crystal	space group	system	method	remark	result
PrCdGa(20-21)	P-62m	-	ML-r2SCAN meta-GGA	-	work function 3.56 eV
NaAl₂In₂Se₅	Cc	-	ML-r2SCAN+rVV10, quasi-harmonic to first order	-	mean linear thermal expansion at 300 K by r2SCAN 14.6 10⁻⁶/K
InCl (indium(I) chloride)	Pm-3m	(100) surface plane	ML-r2SCAN+rVV10	-	ionization potential 4.95 eV
Si covered by amorphous Ga₀.₅Ti₀.₅O₁.₅N₀.₁₇	-	-	ML-r2SCAN with hybrid band edges	a learned potential made the glass; this method failed a lab check	electron barrier 0.28 eV
TaNb₃Pt₄In₃Ga	P-42m	-	ML-r2SCAN+rVV10	-	mean lattice thermal conductivity with one isotope of each element at 300 K by the Boltzmann equation in r2SCAN 13.5 W/(m K)
amorphous SiO₂-B₂O₃-Al₂O₃ (molar ratio 85.7:9.7:4.6)	-	-	ML-r2SCAN+rVV10	a learned potential made the glass	formation energy -2.91 eV/atom
vacancy-ordered double perovskite rubidium hexabromotitanate(IV)	-	-	ML-r2SCAN+rVV10	-	hole mass 1.42 m_e
Y₂Sn₇Te₁₀(100)	P4/mmm	-	ML-r2SCAN+rVV10	-	surface energy 0.36 J/m²
Sr(OH)Cl (strontium hydroxychloride)	P-3m1	-	ML-r2SCAN meta-GGA	without LO-TO splitting	top optical phonon 3775 cm⁻¹
Y4PtS2	Cmcm	-	ML-HSE06 hybrid DFT	-	predicted band gap 0.00 eV
I4/mmm BaO2(110) on R-3m NaHoS2(10-14)	-	-	ML-r2SCAN+rVV10 with HSE06 band edges	4f levels left out	valence offset (film less substrate) -1.02 eV
CdGa2O2	C2/m	-	ML-HSE06 hybrid DFT	-	predicted band gap 0.00 eV
film of BaZrO₃ (100) [Pm-3m] on SiS₂ (100) [Ibam]	-	-	ML-r2SCAN+rVV10 with HSE06 band edges	-	valence offset (film less substrate) 1.17 eV
Ag₂GeS₃ (110) [Cmc2₁] with a Cu₂MgSiSe₄ (010) [Pmn2₁] overlayer	-	-	ML-r2SCAN+rVV10	this method failed a lab check	work of separation 0.48 J/m²
Zr3W on amorphous ZrO2	-	-	ML-r2SCAN meta-GGA	a learned potential made the glass; this method failed a lab check	effective work function 3.71 eV
TiMg₂(101)	I4/mmm	-	ML-r2SCAN meta-GGA	-	work function 3.69 eV